Formula	Symmetry	Theory	ε2^inter(0.5 eV)
ScMgHf	#107	ML-r2SCAN	47
IrZn2Sb	#8	ML-r²SCAN+rVV10	24.3
LaMg4Pd3	#129	ML-r2SCAN	99
TiGaCrCo	#99	ML-r2SCAN	29.7
HfIr2Au6	#12	ML-r2SCAN	65
Sr2PtAu	Amm2	ML-r2SCAN	9.2
Ta2TiAlN	#123	ML-r2SCAN	47
ScIn2	Cmmm	ML-r2SCAN	56
La2Rh7	#166	ML-r2SCAN	102
VIr3Al2	P4/mmm	ML-r2SCAN	26.9
CaMgGa2Al	#119	ML-r2SCAN	13.2
La2Ni2Zn	#65	ML-r2SCAN	73
TiPd3Sn	#63	ML-r2SCAN	42.6
Rh3Ta5	#139	ML-r2SCAN	92
Ga2ZrPt	F-43m	ML-r2SCAN	17.6
La2Ni3ZnGa4	#115	ML-r2SCAN	88